Estimates, from a fitted model

Columns: ML-estimated thermal conductivity [W/(cm K)]; ML-estimated highest phonon frequency [cm⁻¹]; ML-estimated Debye temperature [K]
Ba11ZnGa3Sb11 | 0.0080, 190, 187
orthorhombic HgBiSeCl2 [#63] | 0.0046, 260, 147
triclinic Te3Se4Cl [#2] | 0.008, 260, 158
KMg2Cl5 | 0.017, 370, 258
Na4Ba3Bi4 | 0.009, 160, 157
NiSb3 | 0.21, 230, 239
SrYIrS3O | 0.018, 560, 271
Cd8GeSn3 [Fm-3m] | 0.25, 140, 180
CsAg9Se5 | 0.0020, 200, 149
Ce3GdSb5 | 0.017, 180, 211
Gd4Ga2O9 | 0.039, 720, 394
NbS3.62Se0.38Cu3 | 0.030, 440, 289
AlAg3O4 | 0.032, 710, 283
NiS1.85Se0.15 | 0.042, 460, 408
Cd0.84Zn0.16Te | 0.023, 170, 167
CuGeS | 0.016, 340, 318
YMg2Bi2 | 0.036, 240, 228
Ba0.21Ca0.79F2 | 0.037, 380, 430
Ca3SbInS3 | 0.015, 310, 299
Te2CoIn6 | 0.10, 180, 182
Cd0.37Sr0.63F2 | 0.022, 390, 340
SrPbBiSe3F | 0.0067, 220, 184
GaSe2 | 0.021, 310, 208
Tl3NbSe4 | 0.0035, 280, 118